Values estimated by a neural network (not first-principles results)

cubic ThN(100)/cubic SrF2(111) contact by ML-r2SCAN+rVV10 with HSE06 band edges (remark: this method failed a lab check) → Schottky barrier Φn 1.15 eV